Surrogate-model predictions

| formula | theory | remark | reversible work per unit area to separate the interface into two free surfaces [J/m2] |
|---|---|---|---|
| interface between Ca(111) and Pd-terminated PdCoO₂(0001) (delafossite structure) | ML-r2SCAN+rVV10 | this method has passed no lab check, and failed one on pairs that react | 3.45 |